Machine-learning estimates, not calculations

| Crystal | Symmetry | Case | Theory | Result |
|---|---|---|---|---|
| Y2O3 | Ia-3 | -1 state of Ga on interstitial sites, bixbyite | ML-estimated HSE06 | diffusion barrier 1.05 eV |
| monoclinic HfO2 | - | diffusing Pd interstitials with charge +1 | estimated HSE06 | migration barrier 2.93 eV |